1L-BiOCl contacted by Nb(110)
functional: ML-r²SCAN+rVV10
unrelaxed work of separation W$_{sep}$: 1.04 J/m²

BaMg$_2$As$_2$(0001) (P-3m1) with an AlN(10-10) (P6$_3$mc) overlayer
functional: ML-r²SCAN+rVV10
remark: this method failed a lab check
work of separation: 1.50 J/m²